Properties predicted by machine learning for possibly hypothetical materials:

rhombohedral SbScCr2O6 (space group R3, #146) was studied in ML-r2SCAN+U, where its m_h* equals 3.9 m₀. HgIn14Se14 (space group R3) was studied in ML-r2SCAN meta-GGA, where its bulk elastic modulus equals 16.3 GPa. Within ML-r2SCAN meta-GGA, Ca4Sn2SbTeAu (space group P21) is found to have a predicted bandgap energy of 0.43 eV. Within ML-r2SCAN meta-GGA, monoclinic Y2CaPdO6 (space group P21/c, #14) is found to have a bulk elastic modulus of 152 GPa. orthorhombic Ni5Cl2O3 (space group Iba2, #45) was studied in ML-r2SCAN+U, where its electron effective mass m* equals 4.4 m₀. Within ML-r2SCAN meta-GGA, Sc2Mo3O12 (space group C2/c) (at 300 K) is found to have a phonon thermal conductivity of the isotopically pure crystal of 1.45 W/m·K. amorphous Fe43Ni29In10B18 alloy (at.%) was studied in ML-r2SCAN meta-GGA (remark: a learned potential made the glass), where its energy of formation ΔE_f equals 0.03 eV per atom. CaAl4O7(110) on a K2MgH4(001) substrate was studied in ML-r2SCAN+rVV10 with HSE06 band edges, where its valence band lineup (film measured from the substrate) equals -1.36 eV. Within ML-HSE06 with spin–orbit coupling, AlAs0.0625Sb0.9375/CdS on In0.5Al0.5Sb(110) (remark: this method failed a lab check) is found to have a valence band lineup (first layer measured from the second layer) of 1.38 eV. Within ML-r2SCAN with HSE06's shift, a-Hf0.65Si0.22La0.13O1.09N0.56 (remark: a learned potential made the glass; this method failed a lab check) is found to have a predicted optical band gap (Tauc) of 3.85 eV. The (0 0 1) facet of tetragonal MgP2 (space group P43212, #96) (from the bulk band edges) was studied in ML-r2SCAN meta-GGA, where its ionisation energy equals 4.83 eV. A neutral vacancy on the Ca sublattice (V_Ca) in monoclinic Sr3CaRu2O9 (space group C2/c, #15) (calcium chemical potential at its upper limit) was studied in ML-r2SCAN meta-GGA, where its E_form equals 7.86 eV. Vacancy-mediated N self-diffusion in tetragonal ScVN2 (space group P4/mmm, #123) (path: the easiest) was studied in ML-r2SCAN on a learned potential's paths, where its migration energy equals 2.33 eV. Within ML-r2SCAN meta-GGA, the (1 0 0) facet of monoclinic ZrAl8C7 (space group C2, #5) is found to have a γ_surf of 1.77 J/m². scheelite-type sodium lanthanum tungstate (space group I-4, #82) was studied in ML-TASK, where its predicted bandgap energy equals 5.25 eV. Within ML-r2SCAN meta-GGA, the (0001) facet of rhombohedral Na2Al2Ga15 (space group R-3m, #166) is found to have a γ_surf of 0.52 J/m².